Estimated by a model fitted to DFT

formula, symmetry, case, theory, result
LiTaO3, -, "Pd(i)(+2), rhombohedral", ML-predicted r2SCAN, migration barrier 1.74 eV
Si, Fd-3m, "interstitial Mn diffusion, diamond-cubic, charge -1", ML-predicted r2SCAN, migration enthalpy 0.65 eV
β-Si3N4, -, Zn(i) with charge 0, ML-estimated HSE06, energy barrier for diffusion (excluding formation) 0.15 eV
SiC, F-43m, "vanadium migration by the interstitial mechanism, 3C, charge +4", ML-predicted HSE06, migration barrier 2.92 eV
BAs, F-43m, "vacancy-assisted Ge on B sites (with V_B) in charge state +2, zinc-blende", ML-r2SCAN, kinetic barrier to long-range diffusion 3.97 eV
C, -, "interstitially diffusing Fe with charge +1, diamond-cubic", estimated r2SCAN, migration barrier 0.98 eV
monoclinic hafnium(IV) oxide, -, "interstitial vanadium diffusion, charge state 0", surrogate r2SCAN, migration barrier 2.68 eV
InP, -, "+1 state of mobile interstitial Ti, zinc-blende", ML-r2SCAN, migration barrier 1.31 eV